Formula; Space group; Theory; Result
ScRh2Zn; #123; ML-r²SCAN; plasma frequency 5.06 eV
RhO2; Pnma; ML-r²SCAN; plasma frequency 1.00 eV
TaMnCo2Sb2; #122; ML-r²SCAN; plasma frequency 2.16 eV
Rh2ZrGa; #225; ML-r²SCAN; plasma frequency 4.25 eV
Co13Al11; #123; ML-r²SCAN; plasma frequency 3.54 eV
LaAgAuSi2; #119; ML-r²SCAN; plasma frequency 4.59 eV
Mg4AgZn3; #166; ML-r²SCAN; plasma frequency 7.96 eV
Sc4TaN5; #71; ML-r²SCAN, from the Fermi surface; average unscreened plasma frequency 4.53 eV
BaMgPb; #194; ML-r²SCAN; plasma frequency 0.90 eV
Ba4Ra2Cu3Pt3N3; #123; ML-r²SCAN; plasma frequency 2.51 eV
ScMg5Ag4; P4/mmm; ML-r²SCAN; plasma frequency 5.85 eV
YFeAl4; #5; ML-r²SCAN; plasma frequency 2.14 eV
Ba8ThIr4Pt3Au6; #12; ML-r²SCAN; plasma frequency 2.10 eV
Hf3Nb3Ge2TeS12; P1; ML-r²SCAN+rVV10; plasma frequency 1.49 eV
Sc4PdZr2Ga; #131; ML-r²SCAN; plasma frequency 2.57 eV
Ag8Ni; #139; ML-r²SCAN; plasma frequency 6.30 eV